Learned estimates of DFT results.

Compound, Functional, Interfacial dipole shift [eV]
Cmcm La3TaO7(110) on Fm-3m KI(100), ML-r²SCAN+rVV10, -0.60
KF(100) on a Mg2V2O7(001) substrate, ML-r²SCAN+rVV10, -1.95
NaF(100) on a BiPdSb(100) (F-43m) substrate, ML-r²SCAN+rVV10, -0.41
Ta2B(001) on a Sr3Ti2O7(001) substrate, ML-r²SCAN+rVV10, 3.87
PrMg(100) on an Y6WO12(11-20) substrate, ML-r²SCAN+rVV10, 1.59
MgTi2O5(001) on a zinc-blende BN(110) substrate, ML-r²SCAN+rVV10, -2.26
TaP(001) on a CaPdF6(01-12) substrate, ML-r²SCAN+rVV10, -2.06
R-3m NaHoS2(0001) on P-3m1 Pd3P2S8(0001), ML-r²SCAN+rVV10, -1.39
BaO(100) on a BaCeO3(010) substrate, ML-r²SCAN+rVV10, -0.31
SrS(100) on a Te4O9(0001) substrate, ML-r²SCAN+rVV10, -0.21
"LiCl(100) on a Ca4As2O(001) substrate, fit 2", ML-r²SCAN+rVV10, 0.02
SrMoO4(001) on a Ca3WO6(001) substrate, ML-r²SCAN+rVV10, 1.14